Estimated by a model fitted to DFT

Calculations on NbIr(100) (P4/mmm) with a NbP(101) (I4$_1$md) overlayer with ML-estimated r2SCAN+rVV10 yield a work of separation of 4.29 J/m².
Calculations on Fm-3m SrCl2(111) on R-3m RbLaS2(0001) with ML-estimated r2SCAN+rVV10 yield a work of separation of 0.14 J/m².
With ML-estimated r2SCAN+rVV10, we obtain for P63/mmc Be(0001) on C2/c Ba2ZnO3(010) (remark: this method failed a lab check: work of separation) a work of separation of 0.65 J/m².
Calculations on Pb$_2$OClF(111) (Cmme) with a SmSI(0001) (R$\bar{3}$m) overlayer with ML-estimated r2SCAN+rVV10 yield a work of separation of 0.2 J/m².
With ML-estimated r2SCAN+rVV10, we obtain for R-3m RbLaO2(10-14) on P42/mnm CoF2(100) a work of separation of 0.61 J/m².
With ML-estimated r2SCAN+rVV10, we obtain for Immm Nb3B4(001) on Ccce AuSn4(010) a work of separation of 2.56 J/m².
Calculations on InSb(110) (F$\bar{4}$3m) with a Cu$_2$SiS$_3$(010) (Cc) overlayer with ML-estimated r2SCAN+rVV10 yield a work of separation of 0.44 J/m².
Calculations on the interface between Mg(0001) and rutile-structured ZnF$_2$(110) with ML-estimated r2SCAN+rVV10 (remark: this method failed a lab check: a work of adhesion's change between two substrates) yield a work of separation of 1.19 J/m².
With ML-estimated r2SCAN+rVV10, we obtain for B$_6$As(10$\bar{1}$1) (R$\bar{3}$m) with a TiRu(110) (Pm$\bar{3}$m) overlayer (remark: this method failed a lab check: work of separation) a work of separation of 4.59 J/m².
With ML-estimated r2SCAN+rVV10, we obtain for the interface between Rh(001) and Ti-ended Mn5Si3-structured Ti$_5$Si$_3$(10$\bar{1}$1) (remark: this method has passed no lab check, and failed one on pairs that react) a work of separation of 5.87 J/m².
With ML-estimated r2SCAN+rVV10, we obtain for Cmcm HfGe2(010) on P63/mmc Nb4AlC3(0001) a work of separation of 4.29 J/m².
Calculations on MoS$_2$(0001) (P6$_3$/mmc) with a SrZn$_2$P$_2$(0001) (P$\bar{3}$m1) overlayer with ML-estimated r2SCAN+rVV10 yield a work of separation of 0.37 J/m².
With ML-estimated r2SCAN+rVV10, we obtain for Ag(001) on Li3PO4(010) (lithiophosphate structure) (remark: this method failed a lab check: a work of adhesion's change between two substrates) a work of separation of 0.53 J/m².
With ML-estimated r2SCAN+rVV10, we obtain for Sc$_2$S$_3$(001) (Fddd) with a SiC(110) (F$\bar{4}$3m) overlayer a work of separation of 1.12 J/m².
Calculations on YCuO$_2$(11$\bar{2}$0) (P6$_3$/mmc) with a V(100) (Im$\bar{3}$m) overlayer with ML-estimated r2SCAN+rVV10 (remark: this method failed a lab check: work of separation) yield a work of separation of 2.19 J/m².
With ML-estimated r2SCAN+rVV10, we obtain for BAs(110) (F$\bar{4}$3m) with an Y$_3$Ge$_5$(001) (Fdd2) overlayer (remark: this method failed a lab check: work of separation) a work of separation of 1.35 J/m².